# Learned estimates of DFT results for known or invented materials (not calculations)

Calculations on TiAl(101) on CeO2(111) (fluorite structure) with ML-r²SCAN+rVV10 with HSE06 band edges yield an Ec − EF at the interface of 0.63 eV.
Calculations on the nickel(001)/lanthanum indate (001) interface with ML-r²SCAN+rVV10 with HSE06 band edges yield an Ec − EF at the interface of 1.45 eV.
Calculations on Ru(0001) on MoO3(100) (molybdite structure) with ML-r²SCAN+rVV10 with HSE06 band edges yield an Ec − EF at the interface of 0.40 eV.
Calculations on the cadmium(0001)/lithium tantalate (10−10) interface with ML-r²SCAN+rVV10 with HSE06 band edges yield an Ec − EF at the interface of 0.94 eV.